## NbO(PO4) [Pca21], at 300 K
ML-DFT (r2SCAN) results
lattice heat conductivity: 1.9 W/mK

## CsRb₂Fe₂F₉ [No. 15], T = 300 K
ML-r2SCAN+U results
lattice heat conductivity: 0.8 W/mK

## NiFe2TaO6 [P1], at 300 K
ML-DFT (r2SCAN) results
lattice heat conductivity: 6 W/mK

## Mg₆Sn₂Si [No. 71], T = 300 K
ML-DFT (r2SCAN) results
lattice heat conductivity: 5 W/mK

## Cs₂NbF₇ [No. 15], T = 300 K
ML-DFT (r2SCAN) results
lattice heat conductivity: 0.6 W/mK

## Ca₁₀(SiO₄)₆Te [No. 147], T = 300 K
ML-DFT (r2SCAN) results
lattice heat conductivity: 1.4 W/mK

## MnSe₂O₈ [No. 82], T = 300 K
ML-r2SCAN+U+rVV10 results
lattice heat conductivity: 2.1 W/mK

## ErScO₃ [No. 160], T = 300 K
ML-r2SCAN+rVV10 results
lattice heat conductivity: 11 W/mK

## Ba₃Zr₂O₇ [No. 146], T = 300 K
ML-r2SCAN+rVV10 results
lattice heat conductivity: 2.1 W/mK

## Ra₂Nb₃SbO₁₂ [No. 14], T = 300 K
ML-DFT (r2SCAN) results
lattice heat conductivity: 1.8 W/mK

## Na3BO3 [P21/c], at 300 K
ML-DFT (r2SCAN) results
lattice heat conductivity: 1.9 W/mK

## Ba3O2(O2) [Pnnm], at 300 K
ML-DFT (r2SCAN) results
lattice heat conductivity: 1.5 W/mK

## Rb3Al2F9 [C2/c], at 300 K
ML-r2SCAN+U results
lattice heat conductivity: 1.0 W/mK

## SrSc₂(As₂O₇)₂ [No. 2], T = 300 K
ML-DFT (r2SCAN) results
lattice heat conductivity: 1.5 W/mK

## CaTa₂O₆ [No. 55], T = 300 K
ML-DFT (r2SCAN) results
lattice heat conductivity: 6 W/mK

## Mn3OF5 [C2/m], at 300 K
ML-r2SCAN+U results
lattice heat conductivity: 5 W/mK

## TiGeS₂O₂ [No. 4], T = 300 K
ML-DFT (r2SCAN) results
lattice heat conductivity: 5 W/mK

## BaMo(PO4)2 [P-1], at 300 K
ML-r2SCAN+U results
lattice heat conductivity: 1.9 W/mK

## Pb2O3F [Amm2], at 300 K
ML-r2SCAN+U results
lattice heat conductivity: 2.0 W/mK

## Ba₂Co(SeO₃)₃ [No. 33], T = 300 K
ML-r2SCAN+U results
lattice heat conductivity: 1.0 W/mK

## CaBi2As4RuO14 [I-4m2], at 300 K
ML-DFT (r2SCAN) results
lattice heat conductivity: 1.2 W/mK

## Mn₂ZrGe₄O₁₂ [No. 125], T = 300 K
ML-r2SCAN+U results
lattice heat conductivity: 4 W/mK

## Mg₂ZnSn₃Sb₃As₃ [No. 24], T = 300 K
ML-r2SCAN+rVV10 results
lattice heat conductivity: 7 W/mK

## InBiSe3 [R3m], at 300 K
ML-r2SCAN+rVV10 results
lattice heat conductivity: 1.1 W/mK